rhombohedral BeZrN$_2$(11$\bar{2}$0) surface in R3m | ML-r2SCAN meta-GGA | IP: 4.38 eV
rhombohedral KNdO$_2$(01$\bar{1}$2) surface in R$\bar{3}$c | ML-r2SCAN meta-GGA (remark: 4f levels left out) | IP: 3.55 eV
monoclinic KPrTa$_2$O$_7$(10$\bar{1}$) surface in P2$_1$/c | ML-DFT (PBEsol) (remark: 4f levels left out) | IP: 5.41 eV
rhombohedral Cd$_3$(BO$_3$)$_2$(0001) surface in R$\bar{3}$c | ML-r2SCAN meta-GGA | IP: 5.90 eV
tetragonal Rb$_2$PdSi$_5$O$_{12}$(100) surface in P4/n | ML-r2SCAN meta-GGA | IP: 4.69 eV
ZnPdO3 in Cmcm, (130) surface | ML-r2SCAN+rVV10 | IP: 5.79 eV
monoclinic K$_4$Cu$_2$Te$_2$S(11$\bar{1}$) surface in C2/c | ML-r2SCAN meta-GGA | IP: 3.45 eV
CrTe3O12 in P21, (011) surface | ML-r2SCAN+rVV10 | IP: 8.19 eV
monoclinic GeOF$_2$(10$\bar{1}$) surface in C2/m | ML-r2SCAN+rVV10 | IP: 9.68 eV
tetragonal GdScCu$_7$ClO$_9$(001) surface in P4mm | ML-r2SCAN meta-GGA | IP: 5.48 eV
tetragonal Sr$_2$NiGe$_2$O$_7$(110) surface in P$\bar{4}$2$_1$m | ML-r2SCAN meta-GGA | IP: 4.77 eV
rhombohedral GaAl$_2$GeSiAs$_3$(11$\bar{2}$0) surface in R3m | ML-r2SCAN meta-GGA | IP: 5.20 eV
tetragonal Sr$_2$YO$_3$Cl(100) surface in P$\bar{4}$2$_1$m | ML-r2SCAN+rVV10 | IP: 4.58 eV
orthorhombic LaCoO$_3$(121) surface in Pnma | ML-r2SCAN meta-GGA | IP: 5.42 eV
orthorhombic Cu$_2$CdGeS$_4$(010) surface in Pmn2$_1$ | ML-r2SCAN meta-GGA | IP: 5.24 eV
monoclinic AcYI$_4$Br$_2$(30$\bar{2}$) surface in C2 | ML-r2SCAN meta-GGA | IP: 6.84 eV